Surrogate-model predictions

{"formula": "tetragonal Pt3Ge (101)/rhombohedral ZnSnF6 (01-12) interface", "xc": "estimated r2SCAN+rVV10", "remark": "this method failed a lab check: work of separation", "interface separation energy [J m⁻²]": 0.5}
{"formula": "trigonal Ta2C (0001)/hexagonal YGa2 (10-11) interface", "xc": "estimated r2SCAN+rVV10", "interface separation energy [J m⁻²]": 3.6}
{"formula": "CaFe2O4-type SrY2O4 (001)/cubic KMgF3 (110) interface", "xc": "estimated r2SCAN+rVV10", "interface separation energy [J m⁻²]": 1.15}
{"formula": "orthorhombic Cu2SnTe3 (101)/tetragonal Sn (101) interface", "xc": "estimated r2SCAN+rVV10", "interface separation energy [J m⁻²]": 0.71}
{"formula": "rock-salt LiF (100)/cubic InAs (100) interface", "xc": "estimated r2SCAN+rVV10", "interface separation energy [J m⁻²]": 0.29}
{"formula": "tetragonal FeNi (100)/hexagonal InN (10-10) interface", "xc": "estimated r2SCAN+rVV10", "remark": "this method failed a lab check: work of separation", "interface separation energy [J m⁻²]": 2.45}
{"formula": "rhombohedral RbDyO2 (0001)/cubic CsCl (100) interface", "xc": "estimated r2SCAN+rVV10", "interface separation energy [J m⁻²]": 0.28}
{"formula": "hexagonal BeO (11-20)/palmierite-type Sr3V2O8 (0001) interface", "xc": "estimated r2SCAN+rVV10", "interface separation energy [J m⁻²]": 0.64}
{"formula": "cubic SrHg (111)/tetragonal PrOI (001) interface", "xc": "estimated r2SCAN+rVV10", "remark": "this method failed a lab check: work of separation", "interface separation energy [J m⁻²]": 0.34}
{"formula": "P42/nmc ZrO2(101) on Fm-3m SrF2(111)", "xc": "estimated r2SCAN+rVV10", "interface separation energy [J m⁻²]": 0.91}
{"formula": "stannite Cu2CdGeTe4 (001)/rock-salt NaI (100) interface", "xc": "estimated r2SCAN+rVV10", "interface separation energy [J m⁻²]": 0.31}
{"formula": "fcc Cu (111)/orthorhombic Ir2Si (010) interface", "xc": "estimated r2SCAN+rVV10", "interface separation energy [J m⁻²]": 3.74}
{"formula": "Pm-3n Mo3Ga(110) on Fd-3m ZnGa2O4(110)", "xc": "estimated r2SCAN+rVV10", "remark": "this method failed a lab check: work of separation", "interface separation energy [J m⁻²]": 2.47}
{"formula": "cubic FeRh (110)/chalcopyrite CuAlTe2 (001) interface", "xc": "estimated r2SCAN+rVV10", "remark": "this method failed a lab check: work of separation", "interface separation energy [J m⁻²]": 1.56}
{"formula": "trigonal CaI2 (0001)/cubic CdSe (111)A interface", "xc": "estimated r2SCAN+rVV10", "interface separation energy [J m⁻²]": 0.17}
{"formula": "trigonal BiPO4 (0001)/trigonal La2O3 (0001) interface", "xc": "estimated r2SCAN+rVV10", "interface separation energy [J m⁻²]": 1.01}
{"formula": "Fm-3m Cu(110) on P63/mmc K3As(0001)", "xc": "estimated r2SCAN+rVV10", "remark": "this method failed a lab check: work of separation", "interface separation energy [J m⁻²]": 0.89}
{"formula": "tetragonal Cu2ZnSnSe4 (001)/trigonal La2O2Se (01-11) interface", "xc": "estimated r2SCAN+rVV10", "interface separation energy [J m⁻²]": 0.9}
{"formula": "β-W (100)/HfO2 (001) (Pbca) interface", "xc": "estimated r2SCAN+rVV10", "remark": "this method failed a lab check: work of separation", "interface separation energy [J m⁻²]": 2.78}
{"formula": "tetragonal TaO2 (100)/tetragonal FeNi (100) interface", "xc": "estimated r2SCAN+rVV10", "interface separation energy [J m⁻²]": 1.97}
{"formula": "L12 VIr3 (111)/hexagonal AlN (0001)A interface", "xc": "estimated r2SCAN+rVV10", "remark": "this method failed a lab check: work of separation", "interface separation energy [J m⁻²]": 3.21}
{"formula": "Cmcm Pd3Te2(010) on C2/c NdB3O6(10-1)", "xc": "estimated r2SCAN+rVV10", "remark": "this method failed a lab check: work of separation", "interface separation energy [J m⁻²]": 0.56}
{"formula": "tetragonal YSi2 (001)/cubic CeO2 (110) interface", "xc": "estimated r2SCAN+rVV10", "remark": "this method failed a lab check: work of separation", "interface separation energy [J m⁻²]": 1.19}
{"formula": "P63/mmc Ru(0001) on P4/nmm HfSiS(001)", "xc": "estimated r2SCAN+rVV10", "interface separation energy [J m⁻²]": 2.01}